Neural-network predictions for materials that may not exist (not calculations).

| formula | theory | remark | mass density (ρ) [g cm⁻³] |
|---|---|---|---|
| glassy boron hafnium barium oxide (Hf/(B+Hf+Ba) = 0.12, Ba/(B+Hf+Ba) = 0.08) | ML-r2SCAN+rVV10 | a learned potential made the glass | 3.40 |
| glassy Si–As–P–Se (3 at.% Si, 8 at.% As, 12 at.% P and 77 at.% Se) | ML-r2SCAN+rVV10 | a learned potential made the glass | 4.00 |
| amorphous Nb46Si37Al17 oxide | ML-r2SCAN+rVV10 | a learned potential made the glass | 3.27 |
| melt-quenched amorphous Y–Ta–Ni (75 at.% Y, 16 at.% Ta and 9 at.% Ni) | ML-DFT-r2SCAN | a learned potential made the glass | 6.00 |
| glassy NbBMgAlOx (Nb:B:Mg:Al = 70:16:9:5) | ML-r2SCAN+rVV10 | a learned potential made the glass | 3.95 |
| glassy Ga-In-Zn-O (cation ratio Ga:In:Zn = 61:21:18) | ML-r2SCAN+rVV10 | a learned potential made the glass | 5.66 |
| glassy GeSbS (atomic ratio Ge:Sb:S = 40:30:30) | ML-r2SCAN+rVV10 | a learned potential made the glass | 4.74 |
| amorphous Mo72Zn28 oxide | ML-r2SCAN+rVV10 | a learned potential made the glass | 4.96 |
| amorphous Ge45As12S17Se26 | ML-r2SCAN+rVV10 | a learned potential made the glass | 4.41 |
| glassy TiGeAlOx (Ti:Ge:Al = 53:36:11) | ML-r2SCAN+rVV10 | a learned potential made the glass | 3.88 |
| amorphous Ge17Sb3Se60Te20 | ML-r2SCAN+rVV10 | a learned potential made the glass | 4.61 |
| glassy Sn–Si–Se (8 at.% Sn, 11 at.% Si and 81 at.% Se) | ML-r2SCAN+rVV10 | a learned potential made the glass | 4.12 |
| amorphous Hf52Mg48 oxynitride with 23% N | ML-r2SCAN+rVV10 | a learned potential made the glass | 7.17 |
| glassy germanium titanium tellurium silicon oxide (Ti/(Ge+Ti+Te+Si) = 0.33, Te/(Ge+Ti+Te+Si) = 0.2, Si/(Ge+Ti+Te+Si) = 0.09) | ML-r2SCAN+rVV10 | a learned potential made the glass | 4.08 |
| glassy ZrTaHfOx (Zr:Ta:Hf = 54:37:9) | ML-r2SCAN+rVV10 | a learned potential made the glass | 6.86 |
| glassy Ta–Ge–As–Se (7 at.% Ta, 23 at.% Ge, 41 at.% As and 29 at.% Se) | ML-r2SCAN+rVV10 | a learned potential made the glass | 5.10 |
| glassy Zr–Te–S (7 at.% Zr, 22 at.% Te and 71 at.% S) | ML-r2SCAN+rVV10 | a learned potential made the glass | 3.32 |
| glassy Ta–P (38 at.% Ta and 62 at.% P) | ML-DFT-r2SCAN | a learned potential made the glass | 8.95 |
| glassy Si-Ta-Al-O-N (cation ratio Si:Ta:Al = 57:33:10, N/(N+O) = 0.34) | ML-r2SCAN+rVV10 | a learned potential made the glass | 4.94 |
| amorphous C72Y22Ga6 oxynitride with 62% N | ML-r2SCAN+rVV10 | a learned potential made the glass | 4.19 |
| glassy HfAlTiOx (Hf:Al:Ti = 48:34:18) | ML-r2SCAN+rVV10 | a learned potential made the glass | 6.77 |
| glassy Si-Al-O-N (cation ratio Si:Al = 96:4, N/(N+O) = 0.25) | ML-r2SCAN+rVV10 | a learned potential made the glass | 2.49 |
| glassy Al-Si-O-N (cation ratio Al:Si = 51:49, N/(N+O) = 0.4) | ML-r2SCAN+rVV10 | a learned potential made the glass | 2.94 |
| melt-quenched amorphous Al–Pb (57 at.% Al and 43 at.% Pb) | ML-DFT-r2SCAN | a learned potential made the glass | 6.43 |